Estimated by a model fitted to DFT

| Crystal | Theory | Remark | Interfacial work of separation [J/m2] |
|---|---|---|---|
| FeCo(110) [Pm$\bar{3}$m]/Ac(110) [Fm$\bar{3}$m] | surrogate r2SCAN+rVV10 | - | 2.54 |
| NdOCl(001) [P4/nmm]/Al$_5$C$_3$N(0001) [P6$_3$/mmc] | surrogate r2SCAN+rVV10 | - | 0.29 |
| HfB$_{12}$(111) [Fm$\bar{3}$m]/Be(0001) [P6$_3$/mmc] | surrogate r2SCAN+rVV10 | - | 4.2 |
| NbIr(110) [P4/mmm]/TiB$_2$(10$\bar{1}$2) [P6/mmm] | surrogate r2SCAN+rVV10 | - | 4.77 |
| Mo(110) in contact with Pb-terminated PbTiO$_3$(100) (tetragonal perovskite type) | surrogate r2SCAN+rVV10 | this method failed a lab check: a work of adhesion's change between two substrates | 1.18 |
| PrHg(111) [Pm$\bar{3}$m]/SmRh(111) [Pm$\bar{3}$m] | surrogate r2SCAN+rVV10 | - | 2.68 |
| Fm-3m Au(110) on P-31c Ti3O(10-11) | surrogate r2SCAN+rVV10 | - | 4.07 |
| ScNi$_2$(111) [Fd$\bar{3}$m]/Ni$_3$Ge(111) [Pm$\bar{3}$m] | surrogate r2SCAN+rVV10 | - | 4.15 |
| Fm-3m KI(100) on R-3c AlF3(01-12) | surrogate r2SCAN+rVV10 | - | 0.4 |
| Cu(110) [Fm$\bar{3}$m]/ZnSnP$_2$(110) [I$\bar{4}$2d] | surrogate r2SCAN+rVV10 | this method failed a lab check: work of separation | 1.97 |
| Pt$_3$Sn(111) in contact with WC-terminated W$_2$C(110) (ζ-Fe2N type) | surrogate r2SCAN+rVV10 | this method has passed no lab check, and failed one on pairs that react | 3.73 |
| LiBr(100) [Fm$\bar{3}$m]/CaGe$_2$O$_5$(100) [P$\bar{1}$] | surrogate r2SCAN+rVV10 | - | 0.52 |
| Ti$_3$AlN(110) [Pm$\bar{3}$m]/V(110) [Im$\bar{3}$m] | surrogate r2SCAN+rVV10 | - | 4.36 |
| InP(111)A [F$\bar{4}$3m]/RbSmS$_2$(0001) [R$\bar{3}$m] | surrogate r2SCAN+rVV10 | - | 0.27 |
| Zn(0001) in contact with Ca-terminated CaTiO$_3$(010) (orthorhombic perovskite type) | surrogate r2SCAN+rVV10 | this method failed a lab check: a work of adhesion's change between two substrates | 0.75 |
| Sr$_2$Nb$_5$O$_9$(001) [P4/mmm]/LaH$_2$(111) [Fm$\bar{3}$m] | surrogate r2SCAN+rVV10 | - | 1.19 |
| Rh(001) in contact with Li$_3$PO$_4$(010) (lithiophosphate type) | surrogate r2SCAN+rVV10 | this method failed a lab check: a work of adhesion's change between two substrates | 0.82 |
| Sn(110) [I4$_1$/amd]/LaAsTe(100) [Pnma] | surrogate r2SCAN+rVV10 | this method failed a lab check: work of separation | 1.06 |
| Pa-3 PdSb2(110) on F-43m ZnS(110) | surrogate r2SCAN+rVV10 | this method failed a lab check: work of separation | 0.82 |
| MgF$_2$(110) [P4$_2$/mnm]/SrMg$_2$N$_2$(0001) [P$\bar{3}$m1] | surrogate r2SCAN+rVV10 | - | 0.67 |
| ZnF$_2$(100) [P4$_2$/mnm]/KZnF$_3$(100) [Pm$\bar{3}$m] | surrogate r2SCAN+rVV10 | - | 0.58 |
| Ta$_4$AlC$_3$(0001) [P6$_3$/mmc]/Ti$_3$Al(20$\bar{2}$1) [P6$_3$/mmc] | surrogate r2SCAN+rVV10 | - | 4.69 |
| NiB(110) [Cmcm]/Ru$_5$Si$_3$(110) [Pbam] | surrogate r2SCAN+rVV10 | - | 4.3 |
| Ni$_3$B(001) [Pnma]/Ta(110) [Im$\bar{3}$m] | surrogate r2SCAN+rVV10 | - | 5.18 |
| MoP(10$\bar{1}$1) [P$\bar{6}$m2]/ScSb(100) [Fm$\bar{3}$m] | surrogate r2SCAN+rVV10 | - | 2.46 |
| Pnma Mg2SiO4(100) on C2/c SrGa4O7(100) | surrogate r2SCAN+rVV10 | - | 1.84 |
| Sb(0001) in contact with Sr-terminated SrVO$_3$(001) (cubic perovskite type) | surrogate r2SCAN+rVV10 | this method has passed no lab check, and failed one on pairs that react | 0.62 |
| TbHg(111) [Pm$\bar{3}$m]/TbZn(100) [Pm$\bar{3}$m] | surrogate r2SCAN+rVV10 | - | 2.16 |
| Hf(10$\bar{1}$0) [P6$_3$/mmc]/WB(001) [I4$_1$/amd] | surrogate r2SCAN+rVV10 | - | 4.93 |
| RbCaF$_3$(100) [Pm$\bar{3}$m]/ThS$_2$(100) [Pnma] | surrogate r2SCAN+rVV10 | - | 0.81 |
| Pt$_2$Ge(10$\bar{1}$0) [P$\bar{6}$2m]/MgTe(10$\bar{1}$0) [P6$_3$mc] | surrogate r2SCAN+rVV10 | this method failed a lab check: work of separation | 1.16 |
| LuMg(111) [Pm$\bar{3}$m]/Li(110) [Im$\bar{3}$m] | surrogate r2SCAN+rVV10 | - | 1.44 |